Surrogate-model predictions

Q: What does ML-r2SCAN+rVV10 give for cubic Cr (100) on a cubic ThN (100) substrate?
A: The W_sep is 1.9 J/m².

Q: What does ML-r2SCAN+rVV10 give for cubic TbAs (100) on an orthorhombic IrGe (011) substrate?
A: The W_sep is 1.6 J/m².

Q: What does ML-r2SCAN+rVV10 give for cubic GeTe (100) on a tetragonal MnO2 (100) substrate?
A: The W_sep is 1 J/m².

Q: What does ML-r2SCAN+rVV10 give for tetragonal CuInS2 (110) on a tetragonal InGaP2 (112) [zincblende (110)] substrate?
A: The W_sep is 1.5 J/m².

Task: estimate the ML-r2SCAN+rVV10 result for cubic HgPo (110) on an orthorhombic ZrGeTe4 (010) substrate (remark: this method failed a lab check: work of separation).
Answer: W_sep 0.4 J/m²

Q: What does ML-r2SCAN+rVV10 give for cubic Rh2P (111) on a tetragonal SrZnF4 (112) substrate (remark: this method failed a lab check: work of separation)?
A: The W_sep is 0.7 J/m².

Q: What does ML-r2SCAN+rVV10 give for cubic Mo3Ge (110) on a cubic BeS (110) substrate (remark: this method failed a lab check: work of separation)?
A: The W_sep is 1.8 J/m².

Q: What does ML-r2SCAN+rVV10 give for cubic SrTl (100) on a cubic LuMg (100) substrate?
A: The W_sep is 2.3 J/m².

Task: estimate the ML-r2SCAN+rVV10 result for tetragonal Ta5Ge3 (110) on a tetragonal IrO2 (100) substrate.
Answer: W_sep 5 J/m²

Q: What does ML-r2SCAN+rVV10 give for tetragonal CuAl2 (110) on a rhombohedral BaSiF6 (11-20) substrate (remark: this method failed a lab check: work of separation)?
A: The W_sep is 0.5 J/m².

Q: What does ML-r2SCAN+rVV10 give for orthorhombic Mg2SiO4 (101) on a rhombohedral CuInO2 (11-20) substrate?
A: The W_sep is 2 J/m².

Q: What does ML-r2SCAN+rVV10 give for tetragonal AgAuF4 (100) on a tetragonal TmOI (001) substrate?
A: The W_sep is 0.3 J/m².